Predictions of a model fitted to DFT:

When ZrTiGa2N4 (I4mm) is calculated with ML-DFT-PBEsol, the intrinsic resistivity at 300 K is 32.3 micro-ohm cm.
We ran ML-DFT-r2SCAN on YNiGa₂ (Cmmm) and found that its intrinsic resistivity at 300 K is 23.5 micro-ohm cm.
When Hf₃B₂P (P3̄m1) is calculated with ML-PBEsol+SOC, the intrinsic resistivity at 300 K is 22.6 micro-ohm cm.
When HfTi3N4 (Pm-3m) is calculated with ML-DFT-r2SCAN, the intrinsic resistivity at 300 K is 20.5 micro-ohm cm.
We ran ML-DFT-r2SCAN on CaLa₂ScGa₂Ge₂ (Amm2) and found that its intrinsic resistivity at 300 K is 105 micro-ohm cm.
When Ni2ZrSb (Fm-3m) is calculated with ML-PBEsol+SOC, the intrinsic resistivity at 300 K is 51 micro-ohm cm.
We ran ML-DFT-r2SCAN on Hf₅Sb₃ (P4/mmm) and found that its intrinsic resistivity at 300 K is 48 micro-ohm cm.
We ran ML-DFT-r2SCAN on Li₂Rh₄As (P4/mmm) and found that its intrinsic resistivity at 300 K is 14.1 micro-ohm cm.
We ran ML-DFT-r2SCAN on CuRhTe₂ (P3̄m1) and found that its intrinsic resistivity at 300 K is 31.1 micro-ohm cm.
When Zr8AlC3N (P6422) is calculated with ML-DFT-r2SCAN, the intrinsic resistivity at 300 K is 84 micro-ohm cm.
We ran ML-DFT-PBEsol on TbY₂Au₂As₄ (C2/m) and found that its intrinsic resistivity at 300 K is 53 micro-ohm cm.
When La₄IrIn₁₂ (Im3̄m) is calculated with ML-DFT-r2SCAN, the intrinsic resistivity at 300 K is 30.2 micro-ohm cm.
When Mg₂Sn₉Ge₈ (P3̄1m) is calculated with ML-DFT-r2SCAN, the intrinsic resistivity at 300 K is 85 micro-ohm cm.
We ran ML-DFT-r2SCAN on ScAl₂Si₂ (P3̄m1) and found that its intrinsic resistivity at 300 K is 14.7 micro-ohm cm.
We ran ML-DFT-r2SCAN on Mn₅CP₂ (P6̄) and found that its intrinsic resistivity at 300 K is 99 micro-ohm cm.
When Pr₃Ti₂Ni₂Sn₄ (Immm) is calculated with ML-DFT-r2SCAN, the intrinsic resistivity at 300 K is 124 micro-ohm cm.